Neural-network predictions for known or invented materials (not first-principles results).

When BaFr2SbH (space group P4/mmm) is calculated with ML-r2SCAN+rVV10, the electron effective mass along the c axis is 0.39 m₀. When CuTa2Mg3Y2O12 (space group Cm) is calculated with ML-r2SCAN, the electron effective mass along the c axis is 7.3 m₀. When Mg14NiCrO16 (space group Pmmm) is calculated with ML-r2SCAN+U, the electron effective mass along the c axis is 6.1 m₀. We ran ML-r2SCAN on BeB12H12 (space group P42/m) and found that its electron effective mass along the c axis is 1.36 m₀. When LiSrCO3F (space group P-6m2) is calculated with ML-r2SCAN, the electron effective mass along the c axis is 0.72 m₀. When Rb3KF4 (space group Cmmm) is calculated with ML-r2SCAN, the electron effective mass along the c axis is 0.48 m₀. When C3H16F7N (space group P63) is calculated with ML-r2SCAN+rVV10, the electron effective mass along the c axis is 0.76 m₀. We ran ML-r2SCAN on Ti4In4SrO15 (space group Fdd2) and found that its electron effective mass along the c axis is 1.40 m₀.